Surrogate-model predictions

Compound; Case; Functional; Result
Hf0.5Zr0.5O2 in hafnia's polar orthorhombic form, with Hf and Zr in alternate (001) planes; Ta_Zr-O_i complex; estimated HSE06; binding energy (positive if they attract) (between neutral defects) 2.06 eV
wurtzite AlN; nearest-neighbor pair of a Sn_Al substitution and iodine at a nitrogen site; ML-HSE06; binding energy at E_F = the valence band's top -1.36 eV